{"compound": "β-AlGaO3/β-AlGa0.75In0.25O3 interface (substrate: β-AlGaO3(010))", "method": "an ML model of a dielectric-dependent hybrid with spin–orbit coupling", "remark": "this method failed a lab check", "electron barrier from the first layer into the second [eV]": -0.57}
{"compound": "PbTi0.75Zr0.25O3/BiLuO3 interface (substrate: KTaO3(001))", "method": "an ML model of a dielectric-dependent hybrid with spin–orbit coupling", "remark": "this method failed a lab check", "electron barrier from the first layer into the second [eV]": 1.39}
{"compound": "β-Ga0.5Al1.5O3/β-In0.25Al0.75GaO3 interface (substrate: β-Ga2O3(−201))", "method": "an ML model of a dielectric-dependent hybrid with spin–orbit coupling", "remark": "this method failed a lab check", "electron barrier from the first layer into the second [eV]": -0.68}
{"compound": "PbSnO3/BaTi0.5Zr0.5O3 interface (substrate: SrTiO3(001))", "method": "an ML model of a dielectric-dependent hybrid with spin–orbit coupling", "remark": "this method failed a lab check", "electron barrier from the first layer into the second [eV]": 0.34}